These calculated values have been blurred a little, so none is exact

Formula & Symmetry & Case & Theory & Remark & Result \\
\hline
α-Al$_2$O$_3$ & - & magnesium replacing aluminum complexed with an aluminum monovacancy & approximate HSE06 & Mg_Al–v_Al(+1) can rearrange into a lower defect; the host may rearrange around Mg_Al–v_Al(+1); Mg_Al–v_Al(0) can rearrange into a lower defect; Mg_Al–v_Al can rearrange into a lower defect & transition level above valence band (+1/0) 0.96 eV \\
4H-SiC & - & phosphorus replacing silicon complexed with interstitial hydrogen & approximate HSE06 & - & transition level above valence band (+2/0) 0.99 eV \\
monoclinic Ga$_2$O$_3$ & - & nitrogen replacing oxygen complexed with nitrogen replacing oxygen & approximate HSE06 & - & transition level above valence band (0/-2) 3.53 eV \\
h-BN & P63/mmc & N on B's site next to a vacancy of B & approximate HSE06 & the host may rearrange around N_B–v_B(-3); N_B–v_B(-3) may not be converged & transition level above valence band (-2/-3) 4.58 eV \\